Estimates from a network trained on simulations for known or invented materials (not simulated directly).

Fe8Co3Ga [P4/mmm]
functional: ML-r2SCAN
plasma energy ħω_p: 5.2 eV